ML estimates for materials that may not exist (not simulated directly):

With ML-r²SCAN, we obtain for monoclinic Nd2Ta3Zn22Cu3Si6 (space group C2/m, No. 12) a lowest plasmon excitation energy of 15 eV.